Rough figures, taken from calculations and perturbed at random.

The approximate r2SCAN+rVV10 result for the reversible work per unit area to separate the interface into two free surfaces of Ba(110) on La<sub>2</sub>O<sub>3</sub>(0001) (A-type sesquioxide structure) (remark: this method failed a lab check: a work of adhesion's change between two substrates) is 0.73 J m-2.
Property: work per unit area to separate the interface into two free surfaces; system: VTc(110) on NbIr(110); approximate r2SCAN+rVV10 value: 5.4 J m-2.
If you need the reversible work per unit area to separate the interface into two free surfaces for La(111) on Ti-terminated TiB<sub>2</sub>(0001) (aluminium diboride structure), approximate r2SCAN+rVV10 gives 2.96 J m-2.
Note on Fe(110) on CaF<sub>2</sub>(111) (fluorite structure) (remark: this method failed a lab check: a work of adhesion's change between two substrates): reversible work per unit area to separate the interface into two free surfaces with approximate r2SCAN+rVV10 is 0.56 J m-2.
Using approximate r2SCAN+rVV10, we find that the work per unit area to separate the interface into two free surfaces for TiAl(101) on Cr<sub>2</sub>AlC(0001) is 5.5 J m-2.
In this work, the work per unit area to separate the interface into two free surfaces for Fe<sub>3</sub>Al(100) on LaTe(100) at the approximate r2SCAN+rVV10 level is about 1.17 J m-2.
Result for Ba(110) on Ta-terminated Ta<sub>2</sub>N(10−11) (ε-Fe2N structure), approximate r2SCAN+rVV10 level, reversible work per unit area to separate the interface into two free surfaces: about 2.0 J m-2.
System: FeNi<sub>3</sub>(100) on tetragonal ZrO<sub>2</sub>(001) (remark: this method failed a lab check: work of separation); functional: approximate r2SCAN+rVV10; work per unit area to separate the interface into two free surfaces: 2.08 J m-2.
